Estimates only: a machine-learned model predicted what each named method would give, and no value below is a calculation or measurement. Some random noise has been added.

In the case of the indium-niobium pair (In_Si–Nb_Si) in diamond cubic elemental silicon (Fd-3m), the binding energy (positive if they attract) (between neutral defects) from ML-DFT-HSE06 is 2.1 eV.
If ML-DFT-r2SCAN is used for an extra N atom between lattice sites at the interface between Y and Si (111) (remark: an idealized interface), the resulting segregation energy (final minus initial energy as the dopant leaves the semiconductor interior for the best interface site) is -3.4 eV.
We consider Pd (111) on KTaO3 (110) with F at 8.9 atoms per nm² trapped beneath the film (remark: not checked against measurements), for which the ML-DFT-r2SCAN relaxed work of separation is about 1.50 J/m^2.
For a nickel–hafnium defect pair (Ni(Ge)–Hf(i)) in diamond-cubic Ge, the Eb for neutral defects (isolated defects minus complex) expected from ML-DFT-HSE06 is 2.5 eV.
Within the ML-DFT-HSE06 approximation, the pair stabilization energy (energy saved by combining two neutral defects into a neutral complex) for ML WS2 containing substitutional Sb on the W site and the Cr-on-W substitution as nearest neighbours takes the value 1.0 eV.
For Ga-site Sr next to an interstitial Na atom in zinc-blende GaP (F-43m), the binding energy of the complex (positive = bound) for neutral defects expected from ML-DFT-HSE06 is 2.5 eV.
Here the segregation energy (energy change on moving the dopant from inside the semiconductor to its most stable interface site) for a substitutional S atom at an interface site in the LaSn3/SiGe (110) stack (remark: an idealized interface) is given by ML-DFT-r2SCAN as -3.55 eV.
In the case of C on a host lattice site placed at the Ag3Sn (relaxed from COD 9011118)-on-Si (100) interface (remark: an idealized interface), the segregation energy (energy change on moving the dopant from inside the semiconductor to its most stable interface site) from ML-DFT-r2SCAN is about -0.6 eV.
Entry for the Ir (111)/La2O3 (0001) boundary decorated with 0.44 ML of F (remark: this method failed a lab check: a work of adhesion's change between two substrates): ML-r²SCAN+rVV10 film-substrate work of separation (including relaxation, with the impurity remaining on the surface where it is more stable) = 2.26 J/m^2.
At the ML-r²SCAN+rVV10 level, the work of adhesion (energy per area to part the interface into relaxed surfaces, leaving the impurity where the energy is lower) for the Sn (100)/B-terminated ScB2 (11-21) stack with N at a coverage of 1/4 ML between the layers (remark: this method has passed no lab check, and failed one on pairs that react) is 1.83 J/m^2.
